{"compound": "Mo₂MgLa₄O₁₂", "space_group": "#148", "method": "ML-r2SCAN+U", "shear modulus [GPa]": 58}
{"compound": "Ca₉Sb₂Se₆(112̄0)", "space_group": "#147", "method": "ML-r2SCAN meta-GGA", "ionization potential [eV]": 3.32}
{"compound": "FeSr₂SbO₆(010)", "space_group": "#2", "system": "from the bulk band edges", "method": "ML-r2SCAN meta-GGA", "ionization potential [eV]": 5.76}
{"compound": "F-43m BN(100) on Pnma Nb2C(100)", "method": "ML-r2SCAN+rVV10", "remark": "this method failed a lab check", "work of separation per unit area [J/m^2]": 4.26}
{"compound": "InRh₂Mg(111)", "space_group": "#123", "method": "ML-DFT (PBEsol)", "work function Φ [eV]": 4.47}
{"compound": "CoMgRaF₆", "space_group": "#163", "method": "ML-r2SCAN+U and HSE06", "total (electronic + ionic) dielectric constant": 7.3}
{"compound": "Ta₂Gd₂O₇Cl₂", "space_group": "#12", "method": "ML-HSE06 hybrid DFT", "electronic part of the relative permittivity (εel)": 4.27}
{"compound": "Er2Cu3Ga5", "space_group": "Ibam", "method": "ML-r2SCAN meta-GGA", "plasma frequency ωp [eV]": 4.66}